Estimates for ideal, clean interfaces

{"compound": "Co(0001) on Ta3N5(110) (pseudobrookite structure)", "method": "ML-r2SCAN+rVV10", "remark": "this method failed its lab check", "work of separation [J/m²]": 2.23}
{"compound": "film of TeO2(101) on LaBr3(11-20)", "method": "ML-r2SCAN+rVV10", "work of separation [J/m²]": 0.2}